Estimated by a model fitted to DFT

| Formula | Theory | Remark | Work of separation [J/m²] |
|---|---|---|---|
| P213 CoSi(110) on Pm-3m HoMg(110) | estimated r2SCAN+rVV10 | - | 2.99 |
| Bi(0001) [R-3m]/KO(110) [Cmce] | estimated r2SCAN+rVV10 | this method failed a lab check: work of separation | 0.37 |
| Zr3Te(110) [I-4]/Na2Te(110) [Fm-3m] | estimated r2SCAN+rVV10 | this method failed a lab check: work of separation | 1.21 |
| P6/mmm YCu5(11-21) on P4/mmm FePt(001) | estimated r2SCAN+rVV10 | - | 3.59 |
| Zr5Te6(11-20) [P-3m1]/Mo3Ge(100) [Pm-3n] | estimated r2SCAN+rVV10 | - | 2.87 |
| CaCd2As2(10-11) [P-3m1]/B(11-20) [R-3m] | estimated r2SCAN+rVV10 | - | 1.55 |
| Na3P(0001) [P6_3/mmc]/BN(111)B [F-43m] | estimated r2SCAN+rVV10 | - | 2.35 |
| Ba3P4(110) [Fdd2]/InAs(100) [F-43m] | estimated r2SCAN+rVV10 | - | 0.99 |